{"compound": "ε-Ni3N(0001)/cubic CrN(100) interface", "method": "ML-r²SCAN+rVV10", "shortest interfacial contact distance [Å]": 1.9}
{"compound": "Y9Sc6Ni5", "space_group": "Pmc21", "method": "ML-r2SCAN meta-GGA", "atomic volume [Å³/atom]": 24}
{"compound": "MoBi15In31Pb16As", "space_group": "P1, no. 1", "method": "ML-r2SCAN meta-GGA", "min(E_non-FM) − EFM [meV per magnetic atom]": -2}
{"compound": "Zr4TaN5", "space_group": "I4/m, no. 87", "method": "ML-r2SCAN meta-GGA", "remark": "probably metallic, and in good metals electrons carry most of the heat", "minimum lattice contribution to the thermal conductivity [W m-1 K-1]": 1.7}